trigonal Na2CoAgH6 (space group P-3m1, #164) by ML-DFT-r2SCAN => bulk modulus −V(∂P/∂V) 33 GPa
monoclinic CuZr2TiF11 (space group C2/m, #12) by ML-r2SCAN+U => bulk modulus −V(∂P/∂V) 57 GPa
orthorhombic Sr2MnSb2 (space group Cmc2_1, #36) by ML-r2SCAN+rVV10 => bulk modulus −V(∂P/∂V) 36 GPa
hexagonal Ra5Mn3S12F (space group P6_3/m, #176) by ML-r2SCAN+U => bulk modulus −V(∂P/∂V) 37 GPa
NASICON-type silver titanium phosphate by ML-DFT-r2SCAN => bulk modulus −V(∂P/∂V) 130 GPa
GaCu3Ni9Ag2Bi (space group R3m) by ML-DFT-r2SCAN => bulk modulus −V(∂P/∂V) 161 GPa
orthorhombic Ti5B6 (space group Cmmm, #65) by ML-DFT-r2SCAN => bulk modulus −V(∂P/∂V) 223 GPa
monoclinic CrNb2O6 (space group C2/c, #15) by ML-r2SCAN+U => bulk modulus −V(∂P/∂V) 105 GPa